Surrogate-model predictions

ML-predicted r2SCAN+rVV10 gives tetragonal FePt (001)/cubic ThTe (111) an ideal work of separation of 3.39 J/m^2.

ML-predicted r2SCAN+rVV10 gives P6/mmm LaCu2(10-11) on P213 ZrOS(110) (remark: this method failed a lab check: work of separation) an ideal work of separation of 1.52 J/m^2.

ML-predicted r2SCAN+rVV10 gives tetragonal NbAs (001)/rhombohedral Al4C3 (0001) (remark: this method failed a lab check: work of separation) an ideal work of separation of 2.36 J/m^2.

ML-predicted r2SCAN+rVV10 predicts that cubic RhSi (100)/trigonal PtSe2 (0001) has an ideal work of separation of 0.97 J/m^2.

ML-predicted r2SCAN+rVV10 gives tetragonal W5Si3 (100)/trigonal BaMg2Sb2 (10-11) (remark: this method failed a lab check: work of separation) an ideal work of separation of 1.47 J/m^2.

ML-predicted r2SCAN+rVV10 gives hexagonal ZrNi3 (0001)/orthorhombic BaCO3 (100) (remark: this method failed a lab check: work of separation) an ideal work of separation of 0.94 J/m^2.

ML-predicted r2SCAN+rVV10 gives the YB2 (10−11)–Ir (111) interface (remark: this method has passed no lab check, and failed one on pairs that react) an ideal work of separation of 4.17 J/m^2.

ML-predicted r2SCAN+rVV10 gives hexagonal Hf (10-10)/tetragonal WB (001) an ideal work of separation of 4.93 J/m^2.